Learned estimates of DFT results (not calculations).

ML-r²SCAN+rVV10 run on BiPS4(012) surface [Pmm2, no. 25] finished: valence band maximum below the vacuum level = 6.24 eV
ML-r2SCAN meta-GGA run on IrRhTi2 [Cmcm, no. 63] finished: ħω_p = 3.20 eV